Estimates for ideal, clean interfaces

Zn(0001)/ZrB<sub>2</sub>(10-11) by surrogate r²SCAN+rVV10 → work of separation 2.2 J/m2